Predictions of a model fitted to DFT for materials that may not exist (not first-principles results)

According to an ML model of a dielectric-dependent hybrid + spin-orbit coupling, the junction between Ca0.5Pb0.5Zr0.5Hf0.5O3 and AgSbO3 on a (001) SrTiO3 substrate (remark: this method failed a lab check) has a barrier height for holes going from Ca0.5Pb0.5Zr0.5Hf0.5O3 to AgSbO3 of 0.5 eV.
According to an ML model of a dielectric-dependent hybrid + spin-orbit coupling, Ba0.5Pb0.5Zr0.25Ti0.75O3/NaTa0.75Nb0.25O3 on SrTiO3(001) (remark: this method failed a lab check) has a barrier height for holes going from Ba0.5Pb0.5Zr0.25Ti0.75O3 to NaTa0.75Nb0.25O3 of 1.1 eV.
At the ML model of a dielectric-dependent hybrid + spin-orbit coupling level, the junction between β-Ga0.5Al1.5O3 and β-Al0.5In0.25Ga1.25O3 on a (010) β-Ga2O3 substrate (remark: this method failed a lab check) shows a barrier height for holes going from β-Al1.5Ga0.5O3 to β-Al0.5In0.25Ga1.25O3 of -0.2 eV.
According to an ML model of a dielectric-dependent hybrid + spin-orbit coupling, the junction between β-Al0.5In0.25Ga1.25O3 and β-Al1.25In0.5Ga0.25O3 on a (010) β-Al0.25Ga1.75O3 substrate (remark: this method failed a lab check) has a barrier height for holes going from β-Al0.5In0.25Ga1.25O3 to β-Al1.25In0.5Ga0.25O3 of 0.2 eV.
According to an ML model of a dielectric-dependent hybrid + spin-orbit coupling, the junction between BaSnO3 and CaZrO3 on a (001) BaSn0.5Ge0.5O3 substrate (remark: this method failed a lab check) has a barrier height for holes going from BaSnO3 to CaZrO3 of -0.2 eV.
At the ML model of a dielectric-dependent hybrid + spin-orbit coupling level, KTaO3/LaScO3 on GdScO3(001) (remark: this method failed a lab check) shows a barrier height for holes going from KTaO3 to LaScO3 of -0.2 eV.
At the ML model of a dielectric-dependent hybrid + spin-orbit coupling level, the junction between β-Ga1.5In0.5O3 and β-In0.5Al0.5GaO3 on a (010) β-Al0.5In0.5GaO3 substrate (remark: this method failed a lab check) shows a barrier height for holes going from β-In0.5Ga1.5O3 to β-Al0.5In0.5GaO3 of -0.2 eV.
According to an ML model of a dielectric-dependent hybrid + spin-orbit coupling, the junction between BaTi0.5Sn0.5O3 and PbTiO3 on a (001) BaSn0.5Ti0.5O3 substrate (remark: this method failed a lab check) has a barrier height for holes going from BaSn0.5Ti0.5O3 to PbTiO3 of -1.3 eV.
According to an ML model of a dielectric-dependent hybrid + spin-orbit coupling, the junction between β-Al1.5In0.25Ga0.25O3 and β-Al0.75In0.5Ga0.75O3 on a (010) β-Al0.25In0.25Ga1.5O3 substrate (remark: this method failed a lab check) has a barrier height for holes going from β-Al1.5In0.25Ga0.25O3 to β-Al0.75In0.5Ga0.75O3 of -0.2 eV.
According to an ML model of a dielectric-dependent hybrid + spin-orbit coupling, K0.5Ag0.5Ta0.5Nb0.5O3/LaGaO3 on SrTiO3(001) (remark: this method failed a lab check) has a barrier height for holes going from K0.5Ag0.5Ta0.5Nb0.5O3 to LaGaO3 of 0.5 eV.
According to an ML model of a dielectric-dependent hybrid + spin-orbit coupling, the junction between PbGe0.75Zr0.25O3 and NaNb0.25Ta0.75O3 on a (001) LSAT substrate (remark: this method failed a lab check) has a barrier height for holes going from PbZr0.25Ge0.75O3 to NaTa0.75Nb0.25O3 of 1.1 eV.
According to an ML model of a dielectric-dependent hybrid + spin-orbit coupling, NaSbO3/SrSnO3 on SrTiO3(001) (remark: this method failed a lab check) has a barrier height for holes going from NaSbO3 to SrSnO3 of -0.1 eV.
At the ML model of a dielectric-dependent hybrid + spin-orbit coupling level, β-Al0.75Ga1.25O3/β-Al0.75In0.5Ga0.75O3 on β-Al1.25In0.25Ga0.5O3(−201) (remark: this method failed a lab check) shows a barrier height for holes going from β-Al0.75Ga1.25O3 to β-Al0.75In0.5Ga0.75O3 of -0.5 eV.
According to an ML model of a dielectric-dependent hybrid + spin-orbit coupling, the junction between β-AlGa0.5In0.5O3 and β-Al1.25In0.25Ga0.5O3 on a (−201) β-Al1.25In0.25Ga0.5O3 substrate (remark: this method failed a lab check) has a barrier height for holes going from β-AlIn0.5Ga0.5O3 to β-Al1.25In0.25Ga0.5O3 of 0.4 eV.
According to an ML model of a dielectric-dependent hybrid + spin-orbit coupling, YAl0.25In0.75O3/Ba0.5Sr0.5TiO3 on SrSnO3(001) (remark: this method failed a lab check) has a barrier height for holes going from YAl0.25In0.75O3 to Ba0.5Sr0.5TiO3 of -0.3 eV.
At the ML model of a dielectric-dependent hybrid + spin-orbit coupling level, the junction between La0.5Y0.5Al0.25Ga0.75O3 and KNb0.25Ta0.75O3 on a (001) K0.5Ag0.5NbO3 substrate (remark: this method failed a lab check) shows a barrier height for holes going from La0.5Y0.5Al0.25Ga0.75O3 to KTa0.75Nb0.25O3 of 0.0 eV.
At the ML model of a dielectric-dependent hybrid + spin-orbit coupling level, the junction between BaSnO3 and LaIn0.75Al0.25O3 on a (001) BaSnO3 substrate (remark: this method failed a lab check) shows a barrier height for holes going from BaSnO3 to LaAl0.25In0.75O3 of -0.6 eV.
According to an ML model of a dielectric-dependent hybrid + spin-orbit coupling, the junction between Sr0.5Ba0.5HfO3 and YScO3 on a (001) KNbO3 substrate (remark: this method failed a lab check) has a barrier height for holes going from Ba0.5Sr0.5HfO3 to YScO3 of -0.5 eV.
According to an ML model of a dielectric-dependent hybrid + spin-orbit coupling, the junction between SrGeO3 and BaSn0.5Hf0.5O3 on a (001) SrTiO3 substrate (remark: this method failed a lab check) has a barrier height for holes going from SrGeO3 to BaHf0.5Sn0.5O3 of 0.5 eV.
According to an ML model of a dielectric-dependent hybrid + spin-orbit coupling, the junction between BaTi0.25Hf0.75O3 and Na0.5K0.5NbO3 on a (001) PbTiO3 substrate (remark: this method failed a lab check) has a barrier height for holes going from BaHf0.75Ti0.25O3 to K0.5Na0.5NbO3 of -0.2 eV.
According to an ML model of a dielectric-dependent hybrid + spin-orbit coupling, the junction between β-Al0.25In0.25Ga1.5O3 and β-AlGa0.75In0.25O3 on a (010) β-Ga2O3 substrate (remark: this method failed a lab check) has a barrier height for holes going from β-Al0.25In0.25Ga1.5O3 to β-AlIn0.25Ga0.75O3 of 0.1 eV.
According to an ML model of a dielectric-dependent hybrid + spin-orbit coupling, the junction between β-In0.25Al0.75GaO3 and β-Ga0.75Al1.25O3 on a (010) β-Al1.5In0.5O3 substrate (remark: this method failed a lab check) has a barrier height for holes going from β-Al0.75In0.25GaO3 to β-Al1.25Ga0.75O3 of 0.1 eV.
According to an ML model of a dielectric-dependent hybrid + spin-orbit coupling, Ba0.5Pb0.5TiO3/CaSnO3 on LSAT(001) (remark: this method failed a lab check) has a barrier height for holes going from Ba0.5Pb0.5TiO3 to CaSnO3 of 1.9 eV.
At the ML model of a dielectric-dependent hybrid + spin-orbit coupling level, the junction between β-Al0.25In0.25Ga1.5O3 and β-AlGa0.75In0.25O3 on a (−201) β-Ga2O3 substrate (remark: this method failed a lab check) shows a barrier height for holes going from β-Al0.25In0.25Ga1.5O3 to β-AlIn0.25Ga0.75O3 of 0.2 eV.